Estimates, from a fitted model

# ML-estimated direct gap E_g^d [electron-volts]; ML-estimated atomic volume [Å³ per atom]; ML-estimated band-gap energy [electronvolts]
PtTl2O2: 1.21 17.92 0.66
CoSr4CN5: 1.52 17.29 1.44
Al0.4Ga0.6As: 2.00 22.6 1.94
K0.04Na2.96ScBr6: 4.37 29.9 3.96
Sr7ZrCr2N10: 1.99 16.38 1.50
GeS0.07Se0.93: 1.23 22.9 1.21
I4/mmm Ga2RbO2: 3.27 18.01 2.86
Tb2Tc2O7: 1.61 12.15 1.32